crystal  space group  case  functional  remark  result
MgNi₄B₄  P4₂/n  (1 0 0)-oriented surface  ML-r²SCAN  -  work function 4.1 eV
amorphous Sb44Te49Se7  -  -  ML-r2SCAN with HSE06's shift  a learned potential made the glass; this method failed a lab check  predicted Tauc gap 0.6 eV